Estimates for ideal, clean interfaces

Within surrogate r2SCAN+rVV10, Im-3m Fe(110) on P4/mmm TaRu(111) is found to have an ideal work of separation of 4.4 J/m^2.

Sb2Te(0001) [P-3m1] on TlF(100) [Pbcm] was studied in surrogate r2SCAN+rVV10 (remark: this method failed a lab check: work of separation), where its ideal work of separation equals 0.27 J/m^2.

Within surrogate r2SCAN+rVV10, SnO2(100) [P42/mnm] on KBr(110) [Fm-3m] is found to have an ideal work of separation of 0.72 J/m^2.

SrSn(010) [Cmcm] on Ta3B2(111) [P4/mbm] was studied in surrogate r2SCAN+rVV10, where its ideal work of separation equals 1.68 J/m^2.

Fd-3m TiW(111) [bcc (111)] on P21/m ZrTe3(001) was studied in surrogate r2SCAN+rVV10, where its ideal work of separation equals 2.7 J/m^2.

Within surrogate r2SCAN+rVV10, Pnma SrZnO2(001) on I4/mmm Sm2O2Te(101) is found to have an ideal work of separation of 1.23 J/m^2.

Mn2Au(001) [I4/mmm] on ZrSi2(001) [Cmcm] was studied in surrogate r2SCAN+rVV10, where its ideal work of separation equals 2.85 J/m^2.

Within surrogate r2SCAN+rVV10, PtIn2(111) [Fm-3m] on TlI(001) [Cmcm] (remark: this method failed a lab check: work of separation) is found to have an ideal work of separation of 0.53 J/m^2.